Estimated by a model fitted to DFT

- hafnon, HfSiO4, complex of a single Cd atom replacing Si and a single Mg atom replacing Hf at nearest-neighbour separation: ML-estimated HSE06 (remark: shallow levels aren't counted) transition level above valence band (0/-1) 1.08 eV
- wurtzite GaN [P63mc], nearest-neighbour pair of interstitial Li and a vacant Ga site: ML-HSE06 (remark: shallow levels aren't counted) 0/-1 thermodynamic level (from VBM) 1.05 eV
- sapphire (Al2O3), Cd on Al's site next to Y on Al's site: ML-HSE06 (remark: shallow levels aren't counted) +2/+1 charge-state transition energy above the VBM 0.11 eV
- rhombohedral perovskite LaAlO3, 1NN complex of interstitial H with the Re_La substitutional defect: surrogate HSE06 (remark: shallow levels aren't counted) location of ε(+3/+2) above the valence band edge 2.4 eV
- C [Fd-3m], As on C's site next to interstitial Li: surrogate HSE06 (remark: shallow levels aren't counted) transition level above valence band (+1/0) 2.81 eV
- alpha-quartz SiO2, Lu_Si-S_O pair: ML-estimated HSE06 (remark: shallow levels aren't counted) energy of the +4/+3 transition above the valence band top 0.14 eV
- In0.5Ga0.5As, with In and Ga in alternate (001) planes (the real alloy is mostly random), Be_i-Ni_i complex: ML-estimated HSE06 (remark: shallow levels aren't counted) energy of the +2/0 transition above the valence band top 0.58 eV
- zinc-blende AlAs, complex of interstitial Fe and an extra, interstitial H atom: ML-estimated HSE06 (remark: shallow levels aren't counted) transition level above valence band (+1/0) 0.86 eV
- silicon, Co_i-Si_i complex: ML-HSE06 (remark: shallow levels aren't counted) +1/0 level, VBM-referenced 0.56 eV
- HfZrO4 [Pc], nearest-neighbor pair of an O interstitial and a V_Hf vacancy, an ordered alloy: estimated HSE06 (remark: shallow levels aren't counted) ε(-4/-6) referenced to the valence band edge 3.02 eV
- monoclinic Ga2O3, Ag_Ga-O_i complex: ML-estimated HSE06 (remark: shallow levels aren't counted) -2/-4 ionization level above the VBM 3.87 eV
- monoclinic ZrO2, Ba occupying one Zr site and one Ag atom in place of a host Zr atom side by side: estimated HSE06 (remark: shallow levels aren't counted) -3/-5 charge-state transition energy above the VBM 2.59 eV
- 4H-SiC, Au_Si substitutional defect paired with P at a site normally held by C at nearest-neighbour distance: estimated HSE06 (remark: shallow levels aren't counted) +1/0 charge-state transition energy above the VBM 0.38 eV
- tetragonal SrTiO3 [I4/mcm], Ge occupying one Sr site in the first coordination shell of the Ti_O substitutional defect: surrogate HSE06 (remark: shallow levels aren't counted) +6/+4 ionization level above the VBM 2.05 eV
- InGaZnO4 [P2/m], Ta on Zn's site next to a vacancy of O, an ordered alloy: surrogate HSE06 (remark: shallow levels aren't counted) (+2/+1) level measured from the valence band maximum 2.71 eV
- cubic Y2O3 [Ia-3], nearest-neighbour configuration of Si occupying one Y site and substitutional K on the Y site: estimated HSE06 (remark: shallow levels aren't counted) location of ε(+1/0) above the valence band edge 1.33 eV